ML estimates for materials that may not exist (not first-principles results).

crystal & symmetry & theory & states at the Fermi level [per eV per atom] \\
\hline
monoclinic Zr4Mo2C3P3 & #15 & ML-DFT (r2SCAN) & 0.281 \\